Estimates, from a fitted model

For each compound: ML-estimated thermal conductivity [W/(m K)]; ML-estimated bulk modulus [GPa]; ML-estimated enthalpy of formation from the elements [eV/atom]
GdGa$_3$Hg$_4$S$_{10}$ [Cm], 0.71 46.7 -0.78
RhMo$_2$S$_4$, 4.69 104 -0.78
K2Se5O16, 1.83 24.2 -0.9
LiY0.26Lu0.74F4, 3.82 85 -4.0
SrNd2O4, 1.92 108 -3.5
Al$_{0.65}$Yb$_{1.35}$Si$_2$O$_7$, 4.02 150 -3.4
Ag$_5$Si$_2$S$_7$ [Cc], 0.295 51 -0.46
Ba$_3$Mn$_2$H$_6$P$_4$O$_{18}$, 1.65 53 -2.4